Estimated by a model fitted to DFT

At the surrogate r2SCAN+rVV10 level, the Cmce Ga(111)/Fdd2 PdF4(110) interface (remark: this method failed a lab check: work of separation) shows a separation work of 4.2 J m⁻².
According to surrogate r2SCAN+rVV10, the P63/mmc Tl(10-10)/Cmcm HfSi2(010) interface has a separation work of 1.8 J m⁻².